Estimates, from a fitted model

For each compound: ML-estimated highest phonon frequency [meV]; ML-estimated enthalpy of formation ΔH_f [eV/atom]; ML-estimated T_m [K]; ML-estimated Debye θ [K]
In1.65Ga0.35O3 | 82.4 -1.97 2000 442
C3 Mo2 Pd1 | 102 -0.04 2000 538
Hf3 O12 Tm4 | 97.2 -3.92 2700 433
Pr6BrN3O4 | 75.6 -2.79 1900 305
As3 Gd1 O9 | 119 -1.99 1300 365
Co1 O6 Pd3 | 81.7 -0.73 1300 379
Ga4 Nb3 | 36.8 -0.35 1700 396
Gd2 O6 V1 Y1 | 81.6 -3.55 2400 423
H6 Mn1 S6 Tb2 V2 | 162 -1.04 1200 346
Ni0.05Ho0.05Zr0.95Te3 | 27.4 -0.85 1400 184
Al1 B2 H12 K3 | 290 -0.33 730 322
CoGe1.7O0.3 | 52.6 -0.35 1100 360
Ba3As1.98P0.02O8 (space group R-3m) | 107 -2.63 1800 332
F2 | 137 -0.22 78 157
Ga3 H9 La2 Si3 Sr3 | 155 -0.53 1100 374
IOTi | 71.3 -2.19 1500 222
Cr1.92Rh0.08Se4Hg | 35.4 -0.59 1300 200
Cl1 Cu1 O8 Se2 | 129 -0.70 610 255
Cr4 Fe3 Nd1 S12 | 47.6 -0.94 1500 378
Ca2TiO4 | 85.9 -3.43 2100 612
Cr2 Eu2 F10 H2 O1 | 163 -3.11 1000 321
Se5 Te2 | 26.7 -0.02 600 158
Pb2Mg0.95Ca0.05NiO6 | 76.4 -1.46 1500 366
As2 Ir8 O16 Se1 | 94.7 -0.94 1500 355
Cl6 Mg2 Te7 | 36.0 -0.83 680 170
TiFeBi0.89Nd0.11PbO6 (space group P4mm) | 87.7 -2.02 1300 323
Mg2As0.66P1.34O7 | 150 -2.67 1500 632
Ni3 O4 | 77.1 -1.12 1600 524
Ge1 K2 Se3 | 38.8 -1.01 850 168
Sr1 Te2 | 21.6 -1.29 1400 197
Ag2 Cd1 Ge1 Te4 | 27.6 -0.19 910 162
Na2MnO3 | 77.5 -1.95 1300 514